formula, symmetry, theory, intraband plasma frequency [eV]
CaPd5Ga2, Immm, ML-r²SCAN, 4.5
Nb2PdIn, Pmma, ML-r²SCAN, 4.6
YMgMnZnNi, P-42m, ML-r²SCAN, 3.4
Cs2U2PuTe6, C2/m, ML-r²SCAN+rVV10, 0.5
Mg4AgZn3, Pmm2, ML-r²SCAN, 6.9
KRhNp2S4, Cmcm, ML-r²SCAN+rVV10, 1.3
Zr5Ti5CuNiIr12, P-3m1, ML-r²SCAN, 2.9
Li9MgIrPd7In6, P2, ML-r²SCAN, 5.2